# Neural-network predictions for possibly hypothetical materials

With ML-r²SCAN, we obtain for EuAgGa3 in I4mm a bulk modulus (K) of 68 GPa.
Calculations on monoclinic Rb2SnS3 in Cc with ML-r2SCAN+rVV10 yield a magnetic moment per atom of 0.000 μ_B/atom.
With ML-r²SCAN, we obtain for orthorhombic Mg2SnO4 in Imma an estimated minimum vertical band gap in the presence of SOC of 3.42 eV.
With ML-r²SCAN, we obtain for LiCu10F20 in Cmmm a degree of spin polarisation at the Fermi energy of -100 %.
With ML-r²SCAN, we obtain for MgNbIrZn in F-43m a ρ of 10.2 g/cm3.
With ML-r²SCAN, we obtain for monoclinic ZrTi8Se10 in Cm an absorption cross section per unit volume of a small sphere in water from 400 to 700 nm of 20.8 μm²/μm³.
Calculations on rhombohedral Ca3MgBr8 in R-3m with ML-r2SCAN+rVV10 yield a mn* parallel to the (001) plane of 0.52 m_e.
Calculations on amorphous Ti48Ta44Si8 oxide with ML-r2SCAN+rVV10 (remark: a learned potential made the glass) yield an avg. CN of cations of 5.42.
With ML-r²SCAN, we obtain for Nb2PtAg in Pmmm a cohesive energy per atom of 5.58 eV/atom.
Calculations on orthorhombic Ga3Pt in Pmm2 with ML-r²SCAN yield a reflectivity (550 nm) of 62.0 %.
With ML-r2SCAN shifted to the HSE06 gap, we obtain for orthorhombic Sr(PF6)(BF4) in Pnma a long-wavelength refractive index of 1.370.
Calculations on hexagonal La3NiSi3Sn2 in P-62m with ML-r²SCAN yield a mean interband ε″ (800–2500 nm) of 32.7.
Calculations on C on O's site in KS2O3 in Cc with ML-HSE (remark: further charges may be stable) yield an Ec − ε(0/-1) of 2.29 eV.
Calculations on MnP-type RuP with ML-r²SCAN yield an absorptive part ε2 of the complex permittivity for 633 nm light of 17.7.
With ML-r2SCAN+rVV10, we obtain for the Sc-terminated aluminium diboride-type ScB2(11−21)/NiAl(110) interface (remark: this method failed a lab check) a work of adhesion (capped at twice the metal surface energy) of 2.14 J/m^2.
With ML-r²SCAN, we obtain for cubic Mg6HfO8 in Fm-3m a total IR intensity of 9577 km/mol.
With ML-r²SCAN, we obtain for cubic NpRh2 in Fd-3m a solar-weighted absorptance of an optically thick sample of 35.0 %.
Calculations on SrCuGa2Zn in Cmcm with ML-r²SCAN yield a bulk modulus (K) of 62 GPa.
With ML-r²SCAN, we obtain for orthorhombic LaZrNiGa2 in Imm2 a volume of 20.2 Å3/atom.
With ML-r²SCAN, we obtain for hexagonal Zr3Pd2PtAl3 in P-62m a reflectivity (633 nm) of 57.5 %.
Calculations on rhombohedral ThSnO3 in R-3 (T = 300 K) with ML-r2SCAN+rVV10 yield a heat-capacity-weighted phonon–phonon linewidth in per cent of frequency of 2.82.
With ML-r²SCAN, we obtain for monoclinic Na2LaYTe4 in P2/m a r2SCAN Eg w/o SOC of 1.58 eV.
Calculations on Ca4YHf2Cu2Pd3 in I4/mmm with ML-r²SCAN yield an ωp,min of 1.91 eV.
With ML-r2SCAN+rVV10, we obtain for monoclinic AuZrTe4 in P2/m a phonon free energy at 298 K of -61 meV atom⁻¹.